In addition, the ML-estimated isotropic shear modulus of BaMo0.05W0.95O4 is 27.3 gigapascals.
In addition, the ML-estimated isotropic shear modulus of Mn4.5Sc0.5Cl3 is 28.2 gigapascals.
In addition, the ML-estimated isotropic shear modulus of Ca7Fe4O13 is 56 gigapascals.
In addition, the ML-estimated isotropic shear modulus of Mg(PO3)2 is 49.3 gigapascals.